Predictions of a model fitted to DFT for materials that may not exist

We ran ML-r2SCAN on a (010)-oriented Cr2Ge surface (Fddd, #70) and found that its work function Φ is 4.40 eV.
When FeIn4K6S18Sb5 (P21/c, #14) is calculated with ML-HSE06, the ion-clamped dielectric constant is 5.41.